## tetragonal CdZnSi2P4 (I-4, no. 82)
ML-r2SCAN meta-GGA results
ab-plane effective electron mass: 0.34 mₑ

## tetragonal RaSrMo2O8 (I-4m2, no. 119)
ML-r2SCAN meta-GGA results
ab-plane effective electron mass: 1.26 mₑ

## rhombohedral Tl4Y3CeS8 (R-3m, no. 166)
ML-r2SCAN+rVV10 results
ab-plane effective electron mass: 1.61 mₑ

## tetragonal TbAgS2 (P43212, no. 96)
ML-r2SCAN meta-GGA results
ab-plane effective electron mass: 0.85 mₑ

## Rb5Na5Mo3W2F30 (R-3m)
ML-r2SCAN+U results
ab-plane effective electron mass: 20.4 mₑ

## CsLiPdCl6 (P312)
ML-r2SCAN+rVV10 results
ab-plane effective electron mass: 9.3 mₑ

## KLi2CaBr5 (P4/mmm)
ML-r2SCAN+rVV10 results
ab-plane effective electron mass: 0.49 mₑ

## tetragonal Rb3Pd2H9 (I4/mmm, no. 139)
ML-r2SCAN meta-GGA results
ab-plane effective electron mass: 0.73 mₑ

## rhombohedral Rb6PbBr8 (R-3, no. 148)
ML-r2SCAN+rVV10 results
ab-plane effective electron mass: 3.2 mₑ

## SrCu2S2 (P-3m1)
ML-r2SCAN meta-GGA results
ab-plane effective electron mass: 0.228 mₑ

## tetragonal FrNa2TaSe4 (I-42m, no. 121)
ML-r2SCAN+rVV10 results
ab-plane effective electron mass: 1.07 mₑ

## tetragonal Rb2MgSnSe4 (I-42m, no. 121)
ML-r2SCAN+rVV10 results
ab-plane effective electron mass: 0.50 mₑ

## trigonal Rb2BGdS4 (P-3m1, no. 164)
ML-r2SCAN+rVV10 results
ab-plane effective electron mass: 0.75 mₑ

## trigonal Sr2Y2Se5 (P-3m1, no. 164)
ML-r2SCAN+rVV10 results
ab-plane effective electron mass: 0.46 mₑ

## rhombohedral Ag8ZrO6 (R-3, no. 148)
ML-r2SCAN meta-GGA results
ab-plane effective electron mass: 0.59 mₑ

## rhombohedral Li2CaMgF6 (R3, no. 146)
ML-r2SCAN+U results
ab-plane effective electron mass: 0.60 mₑ

## tetragonal Sr4SiP4 (P42/nmc, no. 137)
ML-r2SCAN+rVV10 results
ab-plane effective electron mass: 0.49 mₑ

## rhombohedral Li3LaSe3 (R-3, no. 148)
ML-r2SCAN meta-GGA results
ab-plane effective electron mass: 1.28 mₑ

## rhombohedral BaGe7Te8 (R3m, no. 160)
ML-r2SCAN+rVV10 results
ab-plane effective electron mass: 0.30 mₑ

## tetragonal SrH2(CO3)2 (I-42m, no. 121)
ML-r2SCAN meta-GGA results
ab-plane effective electron mass: 1.68 mₑ

## tetragonal Cs5AuBr4 (I4/mmm, no. 139)
ML-r2SCAN+rVV10 results
ab-plane effective electron mass: 0.38 mₑ

## hexagonal Na6MnTe4 (P63mc, no. 186)
ML-r2SCAN+rVV10 results
ab-plane effective electron mass: 0.31 mₑ

## tetragonal SbAlF6 (I4/mmm, no. 139)
ML-r2SCAN meta-GGA results
ab-plane effective electron mass: 0.86 mₑ

## Ac3FeAl2O9 (P-3m1)
ML-r2SCAN+U results
ab-plane effective electron mass: 10.5 mₑ

## rhombohedral AuTl7I12 (R-3, no. 148)
ML-r2SCAN+rVV10 results
ab-plane effective electron mass: 3.3 mₑ

## rhombohedral Li2SrCdBr6 (R3, no. 146)
ML-r2SCAN+rVV10 results
ab-plane effective electron mass: 0.47 mₑ

## AlBeO (R-3m)
ML-r2SCAN+rVV10 results
ab-plane effective electron mass: 0.43 mₑ

## rhombohedral Ta3Mn4P2O22 (R-3, no. 148)
ML-r2SCAN+U results
ab-plane effective electron mass: 6.3 mₑ

## rhombohedral Na2TlMnBr6 (R3, no. 146)
ML-r2SCAN+U+rVV10 results
ab-plane effective electron mass: 2.19 mₑ

## trigonal LaAcPO5 (P3121, no. 152)
ML-r2SCAN meta-GGA results
ab-plane effective electron mass: 7.3 mₑ

## rhombohedral Li2TiCl6 (R-3, no. 148)
ML-r2SCAN+rVV10 results
ab-plane effective electron mass: 5.4 mₑ

## trigonal RaMg2H6 (P312, no. 149)
ML-r2SCAN meta-GGA results
ab-plane effective electron mass: 0.48 mₑ